Estimated by a model fitted to DFT

| Crystal | Case | Functional | Remark | Result |
|---|---|---|---|---|
| α-quartz SiO2 | Cu atom at an interstitial site beside As substituting for Si | estimated HSE06 | shallow levels aren't counted | transition level for +1/0 relative to the VBM 3.1 eV |
| bulk 2H-WSe2 | B on W's site next to C on Se's site | surrogate HSE06 | - | fixed-charge binding energy for B_W(-1) + C_Se(0) → B_W–C_Se(-1) 0.1 eV |